Surrogate-model predictions for real and hypothetical materials (not simulated directly):

With ML-r2SCAN+rVV10, we obtain for a-IGTO (Sn:Ga:In = 76:15:9) (remark: a learned potential made the glass) a Young's modulus of 128 GPa. With ML-r2SCAN+rVV10, we obtain for amorphous Ga25Si75 (remark: a learned potential made the glass) a Young's modulus of 98 GPa.